ML estimates for possibly hypothetical materials:

formula & symmetry & case & method & remark & formation energy with Fermi level in mid gap [eV] \\
\hline
InLiNbRh & F-43m, cubic & V_Rh defect, in the growth limit that most favours this defect & ML-r²SCAN with HSE06 band edges & further charges may be stable & 2.16 \\
Al5As3Cu3PS7 & I41/a, tetragonal & Ni_Cu defect, in the growth limit that most favours this defect & ML-r²SCAN with HSE06 band edges & further charges may be stable & 0.88 \\